Estimates from a network trained on simulations for possibly hypothetical materials (not first-principles results):

Sr2Nb2O7 (Imma) was studied in ML-r²SCAN (remark: without LO-TO splitting), where its highest zone-center phonon frequency equals 863 cm-1.
Within ML-r²SCAN, CuZn2AsS4 (P-1, no. 2) (remark: without LO-TO splitting) is found to have a highest zone-center phonon frequency of 357 cm-1.
Ba2H5Br3O (P-1, no. 2) was studied in ML-r2SCAN+rVV10 (remark: without LO-TO splitting), where its highest zone-center phonon frequency equals 3775 cm-1.
Within ML-r²SCAN, CdSc2Se4 (Fd-3m) (remark: without LO-TO splitting) is found to have a highest zone-center phonon frequency of 291 cm-1.
Within ML-r²SCAN, Ta4C3S2 (R3m) (remark: without LO-TO splitting) is found to have a highest zone-center phonon frequency of 667 cm-1.
Within ML-r²SCAN, Rb6Mg9InH27 (P21, no. 4) (remark: without LO-TO splitting) is found to have a highest zone-center phonon frequency of 1554 cm-1.
Ag3GaSnO5 (P-1, no. 2) was studied in ML-r2SCAN+U (remark: without LO-TO splitting), where its highest zone-center phonon frequency equals 668 cm-1.
K6SeI4 (P4/mnc) was studied in ML-r2SCAN+rVV10 (remark: without LO-TO splitting), where its highest zone-center phonon frequency equals 157 cm-1.
ordered Hf2.5Ti0.5Zn2 (P4/mmm, no. 123) was studied in ML-r²SCAN (remark: without LO-TO splitting), where its highest zone-center phonon frequency equals 224 cm-1.
Within ML-HSE06, ZrGe7O16 (Immm, no. 71) (remark: without LO-TO splitting) is found to have a highest zone-center phonon frequency of 870 cm-1.
CoDy2S4 (Fd-3m) was studied in ML-r2SCAN+U (remark: without LO-TO splitting), where its highest zone-center phonon frequency equals 335 cm-1.
Within ML-r2SCAN+rVV10, C10H10N2O4 (P21/c, no. 14) (remark: without LO-TO splitting) is found to have a highest zone-center phonon frequency of 3312 cm-1.